Estimated by a model fitted to DFT

1. HfO2 (Pca21), Mo_Hf substitution paired with a Co interstitial: ML-estimated HSE06 (remark: shallow levels aren't counted) +2/+1 thermodynamic level (from VBM) 2.96 eV
2. α-Al2O3 (R-3c), 1NN complex of one Br atom in place of a host O atom with the V_O defect: ML-predicted HSE06 (remark: shallow levels aren't counted) +2/+1 ionization level above the VBM 3.48 eV
3. monoclinic ZrO2, single S atom replacing O as a nearest neighbour of the F_O substitutional defect: surrogate HSE06 (remark: shallow levels aren't counted) E(0/-1) − E_VBM 5.12 eV
4. 3C-SiC, Al on the Si sublattice next to the Al_Si substitutional defect: surrogate HSE06 (remark: shallow levels aren't counted) transition level for -1/-2 relative to the VBM 0.88 eV
5. wurtzite GaN (P63mc), 1NN complex of Y on the Ga sublattice with one C atom in place of a host Ga atom: estimated HSE06 (remark: shallow levels aren't counted) transition level above valence band (+1/0) 3.04 eV